Surrogate-model predictions

film of tetragonal Ti5Si4(100) on cubic Fe(110); ML-r²SCAN+rVV10; ideal work of separation (W_sep): 4.1 J m⁻²
Ag(001) on Si3N4(10−10) (α-silicon nitride structure); ML-r²SCAN+rVV10 (remark: this method failed its lab check); separation work: 1.3 J m⁻²
film of trigonal SiTe2(10-10) on cubic Ir(110); ML-r²SCAN+rVV10; ideal work of separation (W_sep): 3.6 J m⁻²
P6/mmm TaB2(10-11) on Fm-3m ZrO2(110); ML-r²SCAN+rVV10 (remark: this method failed a lab check: work of separation); ideal work of separation (W_sep): 1.7 J m⁻²